crystal & symmetry & case & functional & remark & transition level above valence band (0/-1) [eV] \\
\hline
indium tantalate & #13 & substitutional Ir on the In site & ML-DD-RSH-CAM & further charges may be stable & 5.26 \\